Estimated by a model fitted to DFT

surrogate r2SCAN predicts that Ga_Be–V_Be pair in charge state -1 in BeO (wurtzite) has an energy barrier for diffusion (excluding formation) of 2.03 eV.

ML-HSE06 gives substitutional As on the S sublattice diffusing with a S vacancy in the -1 charge state in ZnS (F-43m) (zinc-blende) a diffusion barrier of 2.78 eV.

ML-estimated r2SCAN gives niobium migration by the vacancy mechanism in Sc2O3 (Ia-3) (bixbyite, on Sc's site, paired with a vacancy of Sc, charge -2) a rate-limiting migration barrier of 3.09 eV.

surrogate r2SCAN gives vacancy-mediated sulfur diffusion in ZnTe (F-43m) (zinc-blende, on Te's site, paired with a vacancy of Te, charge -2) a migration barrier of 2.22 eV.

ML-predicted r2SCAN gives Na(i)^+1 in rock-salt MgO a migration barrier of 1.03 eV.

surrogate r2SCAN predicts that Zn_N bound to a nearest-neighbour N vacancy in TiN (Fm-3m) (rock-salt) has a migration energy of 3.56 eV.

ML-r2SCAN predicts that the Ga_O–V_O complex in the +1 charge state in La2O3 (P-3m1) (hexagonal) has a diffusion barrier of 2.4 eV.

ML-predicted r2SCAN gives Ba_Ca with a neighbouring V_Ca with charge -2 in CaF2 (fluorite-type) a diffusion barrier of 2.27 eV.

estimated r2SCAN predicts that Fe on Si moving with a neighbouring V_Si, q = 0 in SiC (3C) has a migration barrier of 4.93 eV.

surrogate r2SCAN predicts that the interstitial C atom, q = +2 in zinc-blende GaSb has a diffusion barrier of 0.76 eV.

ML-r2SCAN gives vacancy-mediated W_Al (V_Al partner) [0] in zinc-blende AlAs a migration barrier of 2.12 eV.

ML-r2SCAN predicts that interstitial Re atoms carrying total charge +1 in germanium has a kinetic barrier to long-range diffusion of 1.06 eV.